Surrogate-model predictions

ML-r2SCAN+rVV10 gives AgLaOS(001) [P4/nmm] with a SiSe2(110) [Ibam] overlayer a work of separation of 0.52 J/m². ML-r2SCAN+rVV10 predicts that FeAl3Si2(001) [Pbcn] with a TiC(100) [Fm-3m] overlayer has a work of separation of 3.08 J/m². ML-r2SCAN+rVV10 gives Cmcm ScGe(001) on Pmn21 Cu3PSe4(010) (remark: this method failed a lab check: work of separation) a work of separation of 1.49 J/m². ML-r2SCAN+rVV10 gives Cs2ZrCl6(111) [Fm-3m] with a Bi3Se4(0001) [R-3m] overlayer (remark: this method failed a lab check: work of separation) a work of separation of 0.22 J/m². ML-r2SCAN+rVV10 gives Cu2ZnSnS4(100) [I-4] with a SrMoO4(001) [I4_1/a] overlayer a work of separation of 0.44 J/m². ML-r2SCAN+rVV10 predicts that RbAlF4(001) [P4/mbm] with a Nb5Si3(100) [I4/mcm] overlayer (remark: this method failed a lab check: work of separation) has a work of separation of 0.26 J/m². ML-r2SCAN+rVV10 gives P21/m ZrTe3(10-1) on Fd-3m LaPt2(110) a work of separation of 1.7 J/m². ML-r2SCAN+rVV10 gives AuSn(0001) [P6_3/mmc] with a Pt2Te3(0001) [R-3m] overlayer a work of separation of 0.92 J/m². ML-r2SCAN+rVV10 predicts that Pm-3m YPd3(111) on Fm-3m Na2O(111) (remark: this method failed a lab check: work of separation) has a work of separation of 0.93 J/m². ML-r2SCAN+rVV10 gives Cmcm HfSi2(001) on Fm-3m KCl(100) (remark: this method failed a lab check: work of separation) a work of separation of 0.38 J/m². ML-r2SCAN+rVV10 predicts that SrHfO3(001) [Pnma] with an InGaAs2(100) [P-4m2] [zincblende (110)] overlayer has a work of separation of 1.28 J/m². ML-r2SCAN+rVV10 predicts that ZnCN2(100) [I-42d] with a PdTe(10-10) [P6_3/mmc] overlayer (remark: this method failed a lab check: work of separation) has a work of separation of 0.37 J/m². ML-r2SCAN+rVV10 predicts that SrS(100) [Fm-3m] with a Ca2AsI(10-14) [R-3m] overlayer has a work of separation of 0.98 J/m². ML-r2SCAN+rVV10 predicts that TiCoSb(100) [F-43m] with a LiCl(100) [Fm-3m] overlayer has a work of separation of 0.55 J/m². ML-r2SCAN+rVV10 predicts that the Os(0001)/WO2(111) interface (remark: this method has passed no lab check, and failed one on pairs that react) has a work of separation of 3.01 J/m². ML-r2SCAN+rVV10 gives I-43d Y2C3(110) on Pm-3m FeCo(110) a work of separation of 2.52 J/m². ML-r2SCAN+rVV10 gives I-42d CdGeAs2(100) on Pnma GeSe(001) a work of separation of 0.5 J/m². ML-r2SCAN+rVV10 predicts that TiTc(110) [Pm-3m] with a Mo2GaC(10-10) [P6_3/mmc] overlayer has a work of separation of 3.9 J/m². ML-r2SCAN+rVV10 predicts that P(010) [Cmce] with a K2PdCl6(111) [Fm-3m] overlayer has a work of separation of 0.28 J/m². ML-r2SCAN+rVV10 gives Na2Se(110) [Fm-3m] with a MoS2(0001) [P6_3/mmc] overlayer a work of separation of 0.27 J/m². ML-r2SCAN+rVV10 gives the Sc(0001)/Ti-terminated Ti2AlN(0001) interface (remark: this method has passed no lab check, and failed one on pairs that react) a work of separation of 3.6 J/m². ML-r2SCAN+rVV10 predicts that the Bi(0001)/Ti-terminated CaTiO3(010) interface (remark: this method failed a lab check: a work of adhesion's change between two substrates) has a work of separation of 0.41 J/m². ML-r2SCAN+rVV10 predicts that Ta2Se3(10-1) [P2_1/m] with a TaS3(10-2) [P2_1/m] overlayer has a work of separation of 0.4 J/m². ML-r2SCAN+rVV10 gives the Tl(0001)/WB(112) interface (remark: this method has passed no lab check, and failed one on pairs that react) a work of separation of 1.49 J/m².